Formula	Functional	Remark	Unrelaxed work of separation [J/m^2]
IrTa/amorphous Al₂O₃ interface, interfacial oxygen 4.5 nm⁻²	ML-DFT-r2SCAN	a learned potential made the glass	2.80
Pd₃Cr/amorphous ZrO₂ interface, interfacial oxygen 4.5 nm⁻²	ML-DFT-r2SCAN	a learned potential made the glass	2.64
PtW/amorphous HfO₂ interface, interfacial oxygen 7 nm⁻²	ML-DFT-r2SCAN	a learned potential made the glass	2.59
crystalline BiZrW₂/amorphous ZrO₂ interface	ML-DFT-r2SCAN	a learned potential made the glass	1.98
largely disordered AgZr/amorphous HfO₂ interface	ML-DFT-r2SCAN	a learned potential made the glass	3.02
crystalline TaZr on amorphous Al2O3	ML-DFT-r2SCAN	a learned potential made the glass	3.73
crystalline W₃TaC₄/amorphous ZrO₂ interface	ML-DFT-r2SCAN	a learned potential made the glass	1.93
Ti₃W/amorphous ZrO₂ interface	ML-DFT-r2SCAN	a learned potential made the glass	4.30
Os₃Al/amorphous ZrO₂ interface, interfacial oxygen 4.5 nm⁻²	ML-DFT-r2SCAN	a learned potential made the glass	3.15
Y₃Zn/amorphous HfO₂ interface	ML-DFT-r2SCAN	a learned potential made the glass	3.78
crystalline AlMo/amorphous Al₂O₃ interface, interfacial oxygen 7 nm⁻²	ML-DFT-r2SCAN	a learned potential made the glass	2.11
crystalline HfTiN₂/amorphous ZrO₂ interface	ML-DFT-r2SCAN	a learned potential made the glass	2.58
IrOs/amorphous Al₂O₃ interface, interfacial oxygen 2 nm⁻²	ML-DFT-r2SCAN	a learned potential made the glass	1.61
crystalline Ta₃MoC₄/amorphous HfO₂ interface	ML-DFT-r2SCAN	a learned potential made the glass	1.84
AlW/amorphous HfSiO₄ interface	ML-DFT-r2SCAN	a learned potential made the glass	1.17
IrW/amorphous ZrO₂ interface, interfacial oxygen 2 nm⁻²	ML-DFT-r2SCAN	a learned potential made the glass	3.25
HfPb/amorphous SiO₂ interface	ML-DFT-r2SCAN	a learned potential made the glass	0.21
Pb₃Os/amorphous HfSiO₄ interface	ML-DFT-r2SCAN	a learned potential made the glass	0.17
Al3Ni on amorphous HfSiO4 with 7 O/nm² between them	ML-DFT-r2SCAN	a learned potential made the glass	2.13
Zn₃Mn/amorphous Al₂O₃ interface	ML-DFT-r2SCAN	a learned potential made the glass	0.72
crystalline NbZr/amorphous Al₂O₃ interface	ML-DFT-r2SCAN	a learned potential made the glass	3.66
Sr₃Rh/amorphous ZrO₂ interface	ML-DFT-r2SCAN	a learned potential made the glass	2.74
OsBi on amorphous HfSiO4	ML-DFT-r2SCAN	a learned potential made the glass	0.12
MoNi on amorphous Al2O3	ML-DFT-r2SCAN	a learned potential made the glass	1.79